Approximate values from a learned model for known or invented materials

| Formula | Symmetry | System | Functional | Result |
|---|---|---|---|---|
| FrCeGdCl6 | P4/mmm | - | ML-r²SCAN+U | energy offset ΔE to the next same-spin valence band 0.068 eV |
| Ba2PbZrO6 | R-3 | neutral O vacancy | ML-r²SCAN | change in net magnetic moment per vacancy -0.003 μ_B |
| Sn2ZnIr2 | C2/m | - | ML-r²SCAN | (ρλ)_max (worst transport axis) 23.6 ×10⁻¹⁶ Ω m² |
| CsDy(CO3)2 | C2/c | - | ML-r²SCAN shifted to the HSE06 gap | theoretical maximum power conversion efficiency of a 0.5 μm thick solar cell from direct absorption 0.0 % |